Surrogate-model predictions

crystal & space group & system & functional & result \\
\hline
In2O3 & - & P interstitial [+1], bixbyite & estimated HSE06 & migration enthalpy 1.58 eV \\
silicon & - & -1 state of C_i & ML-estimated r2SCAN & migration barrier 0.47 eV \\
Cu2O & Pn-3m & interstitial Ge atoms [+4], cuprite & ML-predicted r2SCAN & hopping barrier for long-range diffusion 1.08 eV \\
SnO2 & P42/mnm & Cr on interstitial sites carrying total charge +6, rutile & ML-estimated HSE06 & activation energy for migration 1.15 eV \\
4H-SiC & - & interstitially diffusing As [+3] & ML-predicted r2SCAN & migration energy 2.55 eV \\
C & Fd-3m & Mg_C bound to a nearest-neighbour C vacancy with charge -2, diamond-cubic & ML-estimated HSE06 & migration barrier 8.3 eV \\
La2O3 & - & Cu_La–V_La pair with charge -5, hexagonal & ML-predicted HSE06 & energy barrier for diffusion (excluding formation) 1.32 eV \\
ZnS & - & Mo interstitial in the 0 charge state, zinc-blende & ML-r2SCAN & kinetic barrier to long-range diffusion 1.04 eV \\
ZnSe & F-43m & Be migration by the interstitial mechanism, zinc-blende, charge +2 & ML-estimated r2SCAN & migration barrier 0.72 eV \\
BeO & P63mc & W migration by the interstitial mechanism, wurtzite, charge +4 & ML-estimated r2SCAN & activation energy for migration 2.91 eV \\
Al2O3 & C2/m & Cu(i)(+2), θ-phase & ML-r2SCAN & diffusion barrier 0.28 eV \\
SrTiO3 & I4/mcm & Al in interstitial configuration carrying total charge +1, tetragonal & ML-r2SCAN & migration barrier 1.16 eV \\
Hf0.5Zr0.5O2 in hafnia's polar orthorhombic form, with Hf and Zr in alternate (001) planes & - & As_int with charge +3 & estimated r2SCAN & migration barrier 1.94 eV \\
SnO & P4/nmm & interstitial Fe atom in charge state 0, tetragonal & ML-HSE06 & diffusion barrier 0.63 eV \\
HfO2 & P21/c & N_O–V_O complex with charge +1, monoclinic & ML-r2SCAN & migration barrier 2.26 eV \\
wurtzite ZnO & - & Mn on Zn moving with a neighbouring V_Zn carrying total charge +1 & estimated r2SCAN & migration barrier 1.51 eV \\